# Approximate values from a learned model for possibly hypothetical materials (not simulated directly)

ML-r²SCAN+rVV10 gives 1L MoSe2 contacted by Mg(0001) a unrelaxed work of separation of 0.50 J/m².
ML-r²SCAN+rVV10 gives RaHgO2 in R-3m a hole mass of 1.93 m_e.
ML-r²SCAN and r²SCAN+rVV10 predicts that NaCuI2 in No. 156 has an electronic permittivity of 4.22.
ML-r2SCAN meta-GGA gives CaYAuSn in No. 139 a plasma frequency of 3.45 eV.
ML-r2SCAN meta-GGA predicts that CuN2(111) surface in No. 15 has a work function of 4.64 eV.
ML-r²SCAN+rVV10 gives K2VTe2(0001) surface in No. 166 an ionization energy of 1.65 eV.
ML-r²SCAN+U predicts that Fr3Mn9Co13O44 in No. 12 has a hole mass of 7.6 m_e.
ML-r²SCAN+rVV10 with HSE06 band edges gives CuZn(110) bonded to fluorite-structured CdF2(110) an electron barrier of 0.55 eV.
ML-r²SCAN+rVV10 gives a-Ti–As–Se–S (6 at.% Ti, 2 at.% As, 81 at.% Se and 11 at.% S) (remark: a learned potential made the glass) a formation energy of -0.03 eV/atom.
ML-r2SCAN meta-GGA predicts that Y4N2Te2S(100) surface in No. 12 has a surface energy of 0.63 J/m2.
ML-r²SCAN with HSE06 band edges predicts that V_Po in PoSiO4 in No. 88 (defect formation energy minimized over growth conditions) (remark: further charges may be stable) has a formation energy with Fermi level in mid gap of 1.89 eV.
ML-r²SCAN+rVV10 predicts that Pt(001) on LaInO3(010) (orthorhombic perovskite structure) (remark: this method failed a lab check) has a work of separation of 2.21 J/m².
ML-r2SCAN meta-GGA predicts that NaLa2Hf4As7(0001) surface in No. 194 has a surface energy of 0.51 J/m2.
ML-r²SCAN+rVV10 predicts that amorphous hafnium boron magnesium aluminum oxide (B/(Hf+B+Mg+Al) = 0.13, Mg/(Hf+B+Mg+Al) = 0.1, Al/(Hf+B+Mg+Al) = 0.07) (remark: a learned potential made the glass) has a density of 7.97 g/cm³.
ML-r2SCAN meta-GGA predicts that Y2Cu(SO4)2(RuO3)2(010) surface in No. 2 (from the bulk band edges) has an ionization energy of 5.99 eV.
ML-r2SCAN meta-GGA predicts that Zn7CdGa8Sn8Sb24(11-1) surface in No. 2 has an ionization energy of 4.73 eV.